Approximate values from a learned model for known or invented materials:

an ML model of a learned potential run on melt-quenched amorphous Si18.8La13Sc4.3O63.8 finished: volumetric mass density = 4.11 g cm⁻³
an ML model of a learned potential run on amorphous Si56Y27Sr17 oxynitride with 21% N finished: volumetric mass density = 3.71 g cm⁻³
an ML model of a learned potential run on melt-quenched amorphous Al22.6Si8.1Sc7.7O61.6 finished: volumetric mass density = 2.93 g cm⁻³
an ML model of a learned potential run on melt-quenched amorphous GeSiAsSb (atomic ratio Ge:Si:As:Sb = 3:7:4:86) finished: volumetric mass density = 5.54 g cm⁻³
an ML model of a learned potential run on melt-quenched amorphous Mg22.4Ge18.4O59.2 finished: volumetric mass density = 3.45 g cm⁻³
an ML model of a learned potential run on amorphous Ge42Se27Te31 finished: volumetric mass density = 4.95 g cm⁻³
an ML model of a learned potential run on amorphous Sb79Ta21 oxynitride with 12% N finished: volumetric mass density = 5.50 g cm⁻³
an ML model of a learned potential run on melt-quenched amorphous Sc23.2La14.2Mg3.3O59.3 finished: volumetric mass density = 4.77 g cm⁻³